Within an ML model of a dielectric-dependent hybrid with spin–orbit coupling, β-AlGaO3/β-AlIn0.5Sc0.5O3 on β-Ga2O3(010) (remark: this method failed a lab check) is found to have a CBM of β-AlIn0.5Sc0.5O3 relative to β-AlGaO3 of -0.22 eV.
Within ML-HSE06, triclinic C14H20Cl4N2S4U [P-1] is found to have an estimated bandgap energy of 3.17 eV.